crystal, theory, interface energy [J/m²]
ZrNi₂Ga on ZnSe(001), ML-r²SCAN, 0.00
Mg2Y on AlGaAs2(110), ML-r²SCAN, -0.97
Zr₅Si₃ on AlN(101̄0), ML-r²SCAN, 2.06
ReO₃ on α-Ga₂O₃(0001), ML-r²SCAN, 0.64
MoRh3 on GaP(001), ML-r²SCAN, 0.40
In on InAlAs₂(110), ML-r²SCAN, 0.35
YSe on Ga2AsSb(001), ML-r²SCAN, -0.08
NbSn₂ on InGaP₂(001), ML-r²SCAN, 0.72
Hf₃Ge₂ on Cd₂SeTe(001), ML-r²SCAN, 0.17
"Hf5Si3 on Si(110), with segregated B", ML-r²SCAN, 0.85
Pt₃Si on InAs(110), ML-r²SCAN, 0.53
CoGa₃ on InAs(110), ML-r²SCAN, 0.82
HfSi₂ on GaAs(110), ML-r²SCAN, 0.70
RhPb2 on ZnO(000-1), ML-r²SCAN, 0.98
Pt₃In on CdSe(0001̄), ML-r²SCAN, 0.73
MgGa₂ on ZnO(0001̄), ML-r²SCAN, -2.47
Y₃Si₅ on SiGe(100), ML-r²SCAN, 0.73
ZrCu5 on AlGaN2(0001), ML-r²SCAN, 0.65
LaPd₃ on InAlP₂(001), ML-r²SCAN, -0.09
Pt₃Sn on GaAs(110), ML-r²SCAN, 0.29
Rh2Ge on ZnS(001), ML-r²SCAN, 1.23
YB₁₂ on 6H-SiC(0001̄), ML-r²SCAN, 1.58
ScP on In₂AsP(001), ML-r²SCAN, 0.73
CuTe on Ga₂AsP(110), ML-r²SCAN, 0.60
"CoAl on Si(110), with Te segregation", ML-r²SCAN, 1.06
ZrCr₂ on β-Ga₂O₃(001), ML-r²SCAN, -2.11
Hf on CdSe(0001̄), ML-r²SCAN, -0.65
VZn3 on 6H-SiC(0001), ML-r²SCAN, 1.62
Y2C on Ge(001), ML-r²SCAN, -1.14
Ta₅Si₃ on diamond(100), ML-r²SCAN, 4.32
MgCu₂ on c-BN(001), ML-r²SCAN, 4.00
La₃Sn₇ on β-Ga₂O₃(001), ML-r²SCAN, -1.12